Q: What does ML-r2SCAN+rVV10 give for non-crystalline hafnium titanium oxide (Ti/(Hf+Ti) = 0.25) (remark: a learned potential made the glass)?
A: The density is 8.24 g/cm³.